| Crystal | Space group | Case | Theory | Remark | Result |
|---|---|---|---|---|---|
| BaZnO₂(0001) with a ScAl₃C₃(0001) overlayer | - | - | ML-r²SCAN+rVV10 with HSE06 band edges | - | band offset VBM(ScAl₃C₃) − VBM(BaZnO₂) 3.23 eV |
| Zn2BeN2 | P63/mmc | - | ML-hybrid DFT (HSE06) | - | estimated band-gap energy 1.31 eV |
| SrInAuSn2 | P4/nmm | - | ML-DFT (r2SCAN) | - | bulk modulus B0 55 GPa |
| Ru(0001) bonded to NbN(001) | - | - | ML-r²SCAN+rVV10 | this method failed a lab check | ideal work of separation 3.43 J/m² |
| NbPd3 on 6H-SiC(0001) | - | - | ML-r²SCAN with HSE06 band edges | this method failed a lab check | Schottky barrier to the conduction band 1.41 eV |
| Rh | Fm-3m | dilute Mo solute | ML-DFT (r2SCAN) | - | solution energy relative to the elemental solute -1.04 eV |
| Ga2Ta3Br9 | C2/m | neutral Ga vacancy, Ga-rich | ML-r²SCAN+rVV10 | - | defect formation enthalpy ΔHf 0.15 eV |
| Pt2Te3O8 | C2/c | (100) surface | ML-r²SCAN+U | - | γ_surf 0.30 J/m² |
| BeTa₂B | P2₁/m | - | ML-DFT (r2SCAN) | - | bulk modulus B0 245 GPa |
| LiGeN₂ | I4₁/amd | - | ML-DFT (r2SCAN) | - | estimated band-gap energy 0.54 eV |
| Cd₃HgS₄ | P4̄3m | interstitial Cl (Clᵢ) | an ML model of the study of a defect (r²SCAN+rVV10, against HSE06's band edges) | further charges may be stable | defect formation energy at mid-gap under the most favorable growth conditions 1.90 eV |
| a-Fe₀.₇₅Hf₀.₁₄P₀.₁₁ | - | - | ML-DFT (r2SCAN) | a learned potential made the glass | density ρ 8.89 g/cm^3 |
| trigonal GeO₂(101̄0) covered by PtSi(100) | - | - | ML-r²SCAN+rVV10 with HSE06 band edges | this method failed a lab check | Schottky barrier to the conduction band 1.69 eV |
| Y₂Rh₃Co | P4/mmm | - | ML-hybrid DFT (HSE06) | - | estimated band-gap energy 0.00 eV |
| Ba₂YC₂O₆F₃ | Pbcn | Mg atom occupying an Y lattice site (MgY) | ML-r²SCAN with HSE06 band edges | further charges may be stable | acceptor ionization energy (-/0) 1.95 eV |
| Nb(110) bonded to YPO₄(100) | - | - | ML-r²SCAN+rVV10 with HSE06 band edges | - | Schottky barrier to the conduction band 3.07 eV |
| SrVB₂O₆ | P1̄ | - | ML-r²SCAN+U | - | E_form -2.83 eV/atom |
| WBiSr₂O₅N | Cmc2₁ | - | ML-hybrid DFT (HSE06) | - | estimated band-gap energy 3.99 eV |
| NbMnGe in contact with 6H-SiC(0001̄) | - | - | ML-r²SCAN with HSE06 band edges | this method failed a lab check | Schottky barrier to the conduction band 1.23 eV |
| Sn₂InBa₄Ge₂ | R3 | (0001) surface plane | ML-r²SCAN+rVV10 | - | γ_surf 0.58 J/m² |
| non-crystalline As₀.₃₄Te₀.₃₄Se₀.₂₁Zn₀.₁₁ | - | - | ML-r²SCAN+rVV10 | a learned potential made the glass | density ρ 5.08 g/cm^3 |
| TcK₂Br₄Cl₂ | C2/m | - | ML-r²SCAN+rVV10 | - | average electron effective mass 3.8 mₑ |
| Nb₆KS₈ | P3̄ | - | ML-DFT (r2SCAN) | - | intrinsic resistivity at 300 K 216 μΩ·cm |
| YBiO₃ | Pnma | - | ML-DFT (r2SCAN) | - | valence-band hole effective mass 1.87 mₑ |
| sodium diuranate (Na₂U₂O₇) | C2/m | (131̄) surface plane, from the bulk band edges | ML-DFT (r2SCAN) | - | ionization energy 6.36 eV |
| Ir₃Sb/ZrO₂ interface, with 7 O/nm² at the interface | - | - | ML-DFT (r2SCAN) | a learned potential made the glass | work of separation W_sep without relaxation 2.07 J/m² |
| Nb₅SrSe₈ | C2/m | - | ML-DFT (r2SCAN) | - | Drude plasma frequency 1.58 eV |
| La2PdCu3Al4 | P-4m2 | - | ML-DFT (r2SCAN) | - | Drude plasma frequency 4.31 eV |
| HfMnSr₄O₈ | Cmmm | - | ML-r²SCAN+U and HSE06 | - | ε(0) 19.3 |
| IrY | Pm3̄m | - | ML-PBEsol, from the Fermi surface | - | directionally averaged Drude plasma energy 4.02 eV |
| interface of Hg₀.₃₇₅Cd₀.₁₂₅Mg₀.₅Te with ZnₓCd₁₋ₓTe (x = 0.375), strained to CdTe (001) | - | - | ML-HSE06 + spin-orbit coupling | this method failed a lab check | band offset VBM(Hg₀.₃₇₅Cd₀.₁₂₅Mg₀.₅Te) − VBM(Zn₀.₃₇₅Cd₀.₆₂₅Te) -0.18 eV |
| InO2 | I41/a | neutral O vacancy, O-rich | ML-DFT (r2SCAN) | - | defect formation enthalpy ΔHf 0.57 eV |